Surrogate-model predictions

Q: What does ML-predicted HSE06 give for the S_N-V_Ga pair in wurtzite GaN (P63mc) (remark: shallow levels aren't counted)?
A: The transition level above valence band (-1/-2) is 1.89 eV.

Q: What does ML-estimated HSE06 give for Si in place of one Zr atom paired with a Co interstitial in monoclinic ZrO2 (P21/c) (remark: shallow levels aren't counted)?
A: The location of ε(+1/0) above the valence band edge is 3.88 eV.

Q: What does ML-predicted HSE06 give for a Ti atom occupying a Hf site beside substitutional Be on the Zr sublattice in HfZrO4 (Pc) (an ordered alloy)?
A: The energy gain upon Be_Zr(0) + Ti_Hf(0) → Be_Zr–Ti_Hf(0) is 0.44 eV.

Q: What does ML-predicted HSE06 give for the Ge_Al-Na_i pair in alpha-Al2O3 (remark: shallow levels aren't counted)?
A: The thermodynamic +2/0 level above the valence band is 5 eV.

Q: What does surrogate r2SCAN give for diffusing N interstitials, q = +1 in HfO2 (P21/c) (monoclinic)?
A: The migration enthalpy is 2.33 eV.

Q: What does ML-HSE06 give for a single Ga atom replacing Zn and the Sn_Zn substitutional defect on neighbouring sites in zincite (ZnO)?
A: The pair binding energy (Ga_Zn(+1) + Sn_Zn(+2) → Ga_Zn–Sn_Zn(+3)) is -0.85 eV.

Q: What does ML-HSE06 give for the first-neighbour pair formed by the Fe-on-Ga substitution and Fe on the Ga sublattice in zinc-blende GaAs (remark: shallow levels aren't counted)?
A: The transition level above valence band (0/-1) is 0.6 eV.

Task: estimate the estimated HSE06 result for As replacing a N atom next to an extra, interstitial Na atom in wurtzite AlN.
Answer: stabilization energy of the pair in As_N(0) + Na_i(-1) → As_N–Na_i(-1) 0.79 eV

Q: What does estimated r2SCAN give for interstitially diffusing Se carrying total charge -2 in quartz-type GeO2?
A: The migration energy is 0.77 eV.

Q: What does ML-HSE06 give for interstitial Na beside Ga replacing a S atom in 2H-WS2 (P63/mmc)?
A: The complex binding energy with E_F at the valence band's top is -0.01 eV.

Task: estimate the ML-predicted HSE06 result for a complex of Ag on the Si site and substitutional Au on the Si sublattice in diamond cubic Si (remark: shallow levels aren't counted).
Answer: transition level for -1/-2 relative to the VBM 1.05 eV

Q: What does ML-HSE06 give for substitutional Be on the Zr sublattice paired with substitutional In on the Zr sublattice in zircon, ZrSiO4 (remark: shallow levels aren't counted)?
A: The thermodynamic charge transition level (+1/0) from the valence band is 0.49 eV.

Q: What does ML-predicted r2SCAN give for Co migration by the vacancy mechanism in SiC (F-43m) (3C, on Si's site, paired with a vacancy of Si, charge +1)?
A: The long-range migration barrier is 5.44 eV.

Task: estimate the ML-estimated HSE06 result for a complex of substitutional Lu on the Sc sublattice and a Cl atom at an interstitial site in cubic Sc2O3 (Ia-3).
Answer: complex binding energy, Lu_Sc(0) + Cl_i(-1) → Lu_Sc–Cl_i(-1) 0.29 eV

Task: estimate the ML-predicted HSE06 result for a complex of nitrogen at an oxygen site and interstitial copper in α-quartz SiO2 (remark: shallow levels aren't counted).
Answer: position of the +2/+1 level above the VBM 0.73 eV

Task: estimate the ML-estimated HSE06 result for a complex of phosphorus at a calcium site and substitutional silicon on the fluorine sublattice in cubic CaF2.
Answer: binding energy of the neutral pair 5.48 eV